{"compound": "orthorhombic BaZnOS(011) contacted by hexagonal TaS2(0001), fit 2", "method": "ML-r²SCAN+rVV10 with HSE06 band edges", "remark": "this method failed a lab check", "Φ_Bn [eV]": 3.08}
{"compound": "tetragonal AgAlTe2(110) deposited on cubic SrS(100)", "method": "ML-r²SCAN+rVV10 with HSE06 band edges", "VBM of AgAlTe2 relative to SrS [eV]": 1.22}
{"compound": "Sb(0001) on ScPO4(100) (zircon structure)", "method": "ML-r²SCAN+rVV10", "remark": "this method failed a lab check", "W_sep [J/m2]": 0.29}
{"compound": "OsRu in contact with amorphous ZrO2", "method": "ML-r²SCAN", "remark": "a learned potential made the glass", "W_sep (unrelaxed) [J/m2]": 2.26}
{"compound": "MoTc2Fe", "space_group": "P4/mmm, No. 123", "system": "(001) face", "method": "ML-GGA-PBEsol", "surface energy γ [J/m2]": 3.02}
{"compound": "ScPd", "space_group": "Pm-3m", "system": "neutral Sc vacancy, Sc-rich", "method": "ML-GGA-PBEsol", "E_f [eV]": 2.30}
{"compound": "Li4AlTl2InS8", "space_group": "I-4, No. 82", "method": "ML-r²SCAN", "rigidity modulus [GPa]": 17.0}
{"compound": "bixbyite-type samarium oxide", "system": "samarium hopping between interstitial positions, ion charge: 3, path: the easiest", "method": "ML-r²SCAN on a learned potential's paths", "migration energy barrier [eV]": 1.43}